Properties predicted by machine learning for known or invented materials:

| Compound | Symmetry | System | Functional | Remark | Result |
|---|---|---|---|---|---|
| Sc (scandium) | P6_3/mmc, #194 | dilute Si dopant | ML-r²SCAN | - | heat of solution from its element -1.39 eV |
| (150) PrCuIn4 surface | Cmcm, #63 | - | ML-r2SCAN+rVV10 | - | work function 4.01 eV |
| RaHf2F10 | C2/c, #15 | - | ML-r²SCAN | without LO-TO splitting | top optical phonon 615 cm⁻¹ |
| (113) Ni9FeGa2 surface | P4/mmm, #123 | - | ML-RPBE | - | adsorption energy of HCOO by RPBE -1.04 eV |
| NiSi2(110)/single-layer MoSi2N4 contact | - | - | ML-r2SCAN+rVV10 | - | unrelaxed work of separation 0.34 J/m² |
| amorphous Se0.8Ge0.14Sb0.03As0.03 | - | - | ML-r²SCAN | a learned potential made the glass | static dielectric constant 8.9 |
| TiTe2/single-layer SnO contact | - | - | ML-r2SCAN+rVV10 with HSE06 band edges | this method failed a lab check | electron barrier 2.67 eV |
| junction between ZnCdS (Zn fraction 0.4375) and ZnCdS (Zn fraction 0.3125) (substrate: InP(001)) | - | - | ML-HSE06 + spin-orbit coupling | this method failed a lab check | hole barrier from the first layer into the second 0.03 eV |
| TaVO3F4 | Cc, #9 | - | ML-r2SCAN+rVV10 | - | shear modulus 27.7 GPa |
| (001) HgAu2Ga2 surface | I4/mmm, #139 | - | ML-RPBE | - | adsorption energy of CH3 by RPBE 1.27 eV |
| BeTa4S8 | P6_3/mmc, #194 | - | ML-HSE | - | predicted band gap 0.00 eV |
| Na2BaPbSb2 | Pmc2_1, #26 | - | ML-r2SCAN+rVV10 | - | shear modulus 15.6 GPa |
| Cs2TeOF4 | Cmcm, #63 | - | ML-r²SCAN | - | electronic permittivity 2.43 |
| FeTeSe (2L) | - | - | ML-r2SCAN+rVV10 | this method failed a lab check | work of separation 0.443 J/m² |
| Bi2O2Se (2L) | - | - | ML-r2SCAN+rVV10 | this method failed a lab check | work of separation 0.382 J/m² |
| Rb5V10O27F | Pm, #6 | - | ML-HSE06, on the structure from r2SCAN | - | electronic permittivity in HSE06 3.45 |
| Co2Zn3Sb4 | P6_3/mmc, #194 | - | ML-r2SCAN+rVV10 | - | shear modulus 37.9 GPa |
| (111) Sc3TlO surface | Pm-3m, #221 | - | ML-r²SCAN | - | surface energy 1.24 J/m² |
| amorphous Ge24In19Fe26Se31 | - | - | ML-r2SCAN+rVV10 | a learned potential made the glass | Young's modulus 46.7 GPa |
| YF3 (yttrium trifluoride) | Pnma, #62 | - | ML-r²SCAN | - | mean lattice thermal conductivity with one isotope of each element at 300 K by the Boltzmann equation in r2SCAN 4.7 W/(m K) |
| (11-20) ordered CsNbGeAs1.6P2.4 surface | P3m1, #156 | - | ML-r²SCAN | - | surface energy 0.73 J/m² |
| C16H12FIO3S | P-1, #2 | - | ML-r2SCAN+rVV10 | - | shear modulus 5.0 GPa |
| amorphous Mg0.47Si0.28Al0.25O1.41 | - | - | ML-r²SCAN | a learned potential made the glass | formation energy -2.97 eV/atom |
| La2MnPt3Ge4 | P-4m2, #115 | - | ML-r²SCAN | - | plasma frequency 3.20 eV |
| amorphous SiO2/HfO2 with an oxide layer of 75% Y and 25% Sc | - | - | ML-r²SCAN | a learned potential made the glass; this method failed a lab check; the HfO2 is largely crystalline | threshold shift -0.332 V |
| RbY2CuS4 | Cmcm | - | ML-r²SCAN | - | bulk modulus 59 GPa |
| amorphous Sc40La35Si17Sr8 oxide | - | - | an ML model of a learned potential | - | density 4.69 g/cm³ |
| Zr3Fe3Cu10Au | P6422 | - | ML-r2SCAN, quasi-harmonic to first order | - | mean linear thermal expansion at 300 K by r2SCAN 12.4 10⁻⁶/K |
| Sr2MnO3 | Pnma, #62 | vacant O site (Va_O) | ML-DD-RSH-CAM | further charges may be stable | transition level above valence band (0/-1) 4.72 eV |
| Fe3Ru | P63/mmc | (0001) surface | an ML model of the study of adsorption in HSE06 (starting from r2SCAN's structures) | - | adsorption energy of H by HSE06 -0.82 eV |
| Rb4Ca3H10 | I4/mmm, #139 | - | ML-HSE | - | predicted band gap 4.38 eV |
| amorphous Ga20In63Te17 | - | - | ML-r2SCAN+rVV10 | a learned potential made the glass | density 6.23 g/cm³ |